None of the values below was calculated or measured; each is a machine-learned estimate of what the named method would yield. Some random noise has been added.

ML-predicted r2SCAN | the Rh(111)/orthorhombic perovskite-type SrHfO3(001) interface after the addition of a sheet density of 9.6e14 Al atoms per cm² (remark: not checked against measurements) | work of separation (relaxed, with the impurity staying on whichever surface gives the lower energy) | about 1.4 J m-2
Density functional theory with ML-predicted r2SCAN+rVV10 puts the relaxed film-substrate work of separation for the Bi(0001)/monoclinic tungsten trioxide-type WO3(001) interface after the addition of 2.8e14 Cr atoms per square centimetre (remark: this method failed a lab check: a work of adhesion's change between two substrates) at 0.79 J m-2.
With ML-predicted HSE06, the pairing energy (neutral defects, energy released on pairing) for the Sb–Ru complex (Sb<sub>Ge</sub>–Ru<sub>Si</sub>) in zincblende Si<sub>0.5</sub>Ge<sub>0.5</sub> (ordered arrangement of the alloy atoms) is about 1.62 eV.
We report the ML-predicted HSE06 binding energy (neutral pair from neutral constituents, energy released on pairing) for As on Si's site next to Sb on Ge's site in zinc-blende SiGe (F-43m, an ordered alloy) as 0.71 eV.
The ML-predicted r2SCAN result for the segregation energy per dopant atom of substitutional Sn on the Si site at the interface that Si(111) forms with La (fcc) (remark: an idealized interface) is -0.06 eV.
The ML-predicted r2SCAN data give the bulk-to-interface segregation energy for an interstitial Ag atom at the SiGe(110) face beneath a layer of Lu (remark: an idealized interface) as about -2.4 eV.
Method: ML-predicted r2SCAN; property: segregation energy (minimum dopant energy over interface sites minus its energy within the semiconductor); structure: the N interstitial at the plane of contact between Ni2Ge and Si(110) (remark: an idealized interface); value: about -1.77 eV.
When an extra Ru atom between lattice sites sitting between the Gd5Si3 film and the Ge(111) surface (remark: an idealized interface) is treated with ML-predicted r2SCAN, the segregation energy (final minus initial energy as the dopant leaves the semiconductor interior for the best interface site) is -3.96 eV.
The relaxed separation work for the In(101)/TaN-terminated ε-Fe2N-type Ta2N(-12-11) junction incorporating 1.2e15 atoms/cm² of C (remark: not checked against measurements), according to ML-predicted r2SCAN, is 0.6 J m-2.
Using ML-predicted r2SCAN, we find that the segregation energy per atom (most stable interface position minus a position inside the semiconductor) for an interface between Ru (hcp) and Si(111) containing the H interstitial (remark: an idealized interface) is -0.84 eV.
Result for the complex formed by a substitutional Mn impurity and a substitutional Cu impurity in Si, ML-predicted HSE06 level, binding energy (positive means attraction) for neutral pair from neutral constituents: about 0.6 eV.
As for a substitutional Bi atom at the plane of contact between RhO2 and Si(110) (remark: an idealized interface), the bulk-to-interface transfer energy (dopant energy at the best interface site minus that in the semiconductor) with ML-predicted r2SCAN comes out at -2.34 eV.
For a complex of one vacancy and four C on adjoining lattice sites in diamond cubic Si (Fd-3m) with an extra Ag atom between lattice sites attached, the ML-predicted HSE06 neutral-interstitial binding energy is about 4.00 eV.
Applied to the Ag-Sc pair (Ag$_{Si}$–Sc$_{i}$) in diamond cubic elemental silicon, ML-predicted HSE06 gives the pair binding energy for neutral defects (energy cost of separating the pair) as about 1.8 eV.
According to ML-predicted r2SCAN+rVV10, the interfacial work of separation for an interface holding C at a dose of 7.2e14 cm^-2 between CuAu(101) and rock salt-type NaF(001) (remark: this method failed a lab check: a work of adhesion's change between two substrates) equals about 0.4 J m-2.
We consider Pt(111)/rhenium trioxide-type ReO3(110) with a sheet density of 6.3e14 C atoms per cm² between film and substrate (remark: not checked against measurements), for which the ML-predicted r2SCAN relaxed separation energy per unit area is about 0.31 J m-2.
